Formula, Symmetry, Case, Theory, Remark, Result
orthorhombic NbTe5 (010), "Cmcm, #63", -, ML-r2SCAN meta-GGA, -, r2SCAN-calculated sulfur adsorption energy ΔE_S 0.82 eV
"I-42m Cu2HgSiTe4(110) on Fm-3m Rh(111), fit 3", -, -, ML-r2SCAN+rVV10, this method failed a lab check, work of interfacial separation 2.24 J m⁻²
La3GaO6, Ia-3, "La migration by the interstitial mechanism, charge: 3, path: the easiest", ML-HSE06 on a learned potential's paths, -, diffusion barrier 0.95 eV
Sb(0001) on HfSiO4(100) (zircon structure), -, -, ML-r2SCAN+rVV10, this method failed a lab check, work of separation (WoS) 0.35 J m⁻²
"interface of InxGa1−xP (x = 0.8125) with In0.375Ga0.625As0.5Sb0.5, coherently strained to (001)-oriented In0.375Ga0.625As", -, -, ML-HSE06 + spin-orbit coupling, this method failed a lab check, conduction-band offset (In0.375Ga0.625As0.5Sb0.5 minus In0.8125Ga0.1875P) -0.01 eV
Bi, R-3m, dilute Mg solute, ML-r2SCAN+rVV10, -, dissolution energy from the elemental solute 0.38 eV
rhombohedral Ba2PdSi, "R3m, #160", -, ML-r2SCAN+rVV10, -, shear modulus 5.7 GPa
Pd(001)/ZnF2(110) (rutile structure) interface, -, -, ML-r2SCAN+rVV10 with HSE06 band edges, -, electron barrier height 1.85 eV
amorphous Bi15Sb13Se51Ca21, -, -, ML-r2SCAN meta-GGA, a learned potential made the glass, static dielectric constant ε_0 23.5
"interface of In0.375Ga0.625As0.25Sb0.75 with InAs1−xSbx (x = 0.125), coherently strained to (001)-oriented In0.375Al0.625As", -, -, ML-HSE06 + spin-orbit coupling, this method failed a lab check, valence-band offset (In0.375Ga0.625As0.25Sb0.75 minus InAs0.875Sb0.125) 0.47 eV
Y6MoSb2, P-62m, -, ML-r2SCAN+rVV10, -, formation enthalpy -0.61 eV/atom
LaGaO3/BaZr0.75Ti0.25O3 on BaSnO3(001), -, -, an ML model of a dielectric-dependent hybrid + spin-orbit coupling, this method failed a lab check, conduction-band offset (BaZr0.75Ti0.25O3 minus LaGaO3) -0.91 eV
amorphous Si60Al24Mg9Ti7 oxide, -, -, ML-r2SCAN meta-GGA, a learned potential made the glass, energy of formation (E_form) -2.97 eV/atom
orthorhombic CaTi2O5, "Pbam, #55", lithium at an interstitial site, ML-DD-RSH-CAM, further charges may be stable, donor level (+/0) above E_v 4.75 eV
rhombohedral CsLiUTe3, "R-3, #148", -, ML-r2SCAN+rVV10, -, formation enthalpy -1.20 eV/atom
Rh(001)/TeO2(101) (paratellurite structure) interface, -, -, ML-r2SCAN+rVV10 with HSE06 band edges, -, electron barrier height 2.00 eV
Fm-3m Cu(111) on Fm-3m CdF2(110), -, -, ML-r2SCAN+rVV10 with HSE06 band edges, this method failed a lab check, electron barrier height 0.83 eV
amorphous Hf53Al34Si13 oxide, -, -, ML-r2SCAN+rVV10, a learned potential made the glass, density 6.77 g/cm3
amorphous Si60Sr23Al12Mg5 oxide, -, -, ML-r2SCAN meta-GGA, a learned potential made the glass, estimated gap with tail states 4.40 eV
MgPd2Be, Fm-3m, (110) surface, ML-r2SCAN meta-GGA, -, surface energy per unit area 1.28 J m⁻²
CaAg/Ge(001) Schottky contact, -, -, ML-r2SCAN with HSE06 band edges, this method failed a lab check, electron barrier height 0.26 eV
tetragonal Zr3Ga2Si4 (112), "P4/mbm, #127", -, ML-r2SCAN meta-GGA, -, E_vac − E_F 4.09 eV
"interface of ZnxCd1−xSe (x = 0.625) with InxGa1−xAs (x = 0.4375), coherently strained to (001)-oriented GaAs", -, -, ML-HSE06 + spin-orbit coupling, this method failed a lab check, conduction-band offset (In0.4375Ga0.5625As minus Zn0.625Cd0.375Se) -0.14 eV
monoclinic Zr2Ti2Ni2N (101), "C2, #5", -, ML-r2SCAN meta-GGA, -, surface energy per unit area 2.14 J m⁻²
triclinic BaCaSc2Si2N6, "P-1, #2", -, ML-r2SCAN meta-GGA, -, hole eff. mass 1.46 m0
I-4 ZnAl2Te4(100) on Fd-3m Ge(100), -, -, ML-r2SCAN+rVV10, this method failed a lab check, work of interfacial separation 0.80 J m⁻²
tetragonal Li2CdZrO4, "I-4m2, #119", -, ML-HSE06 hybrid DFT, -, estimated energy band gap 3.70 eV
cubic Ir2MoNi (331), "Fm-3m, #225", -, ML-r2SCAN meta-GGA, -, surface energy per unit area 2.56 J m⁻²
amorphous Hf49Fe27Si24 oxide, -, -, ML-r2SCAN+rVV10, a learned potential made the glass, formation energy relative to the pure elements -3.17 eV/atom
LaIr5/Ge(110) Schottky contact, -, -, ML-r2SCAN with HSE06 band edges, this method failed a lab check, electron barrier height 0.60 eV
tetragonal YV2Co2, "I4/mmm, #139", -, ML-r2SCAN meta-GGA, -, estimated energy band gap 0.00 eV
"Ti3Ir/a-Al2O3 interface, with 2 interfacial O atoms per nm²", -, -, ML-r2SCAN meta-GGA, a learned potential made the glass; this method failed a lab check, effective metal work function 3.78 eV